Surrogate-model predictions

formula; method; remark; interface separation energy [J/m2]
Fm-3m LiBr(110)/F-43m AlP(110) interface; estimated r2SCAN+rVV10; -; 0.86
Pmmn RuB2(100)/Pnma PtSi(101) interface; estimated r2SCAN+rVV10; -; 3.15
Pbcn W2C(101)/Fd-3m PrMg2(111) interface; estimated r2SCAN+rVV10; -; 3.51
P4/mmm TiAlN2(001) [rock salt (100)]/Pm-3m NdB6(111) interface; estimated r2SCAN+rVV10; -; 1.65
Cmcm YGe(010)/P43212 Cu2S(100) interface; estimated r2SCAN+rVV10; this method failed a lab check: work of separation; 1.8
P4/mbm Mo3B2(100)/P4/mbm Nb3B2(100) interface; estimated r2SCAN+rVV10; -; 7.89
Im-3m Nb(110)/P4/mbm Mo3B2(201) interface; estimated r2SCAN+rVV10; -; 4.89
Fm-3m PbF2(111)/P21/m ZrS3(001) interface; estimated r2SCAN+rVV10; -; 0.29
P-3m1 TiTe2(0001)/Pm-3m TbMg(100) interface; estimated r2SCAN+rVV10; -; 2.06
P-62m Pt2Ge(10-10)/I41/amd Zr9S2(001) interface; estimated r2SCAN+rVV10; -; 5.03
Fm-3m Ni(111) on Fd-3m C(100); estimated r2SCAN+rVV10; this method failed a lab check: work of separation; 3.97
Im-3m K(111) on Fm-3m Pd(111); estimated r2SCAN+rVV10; -; 1.65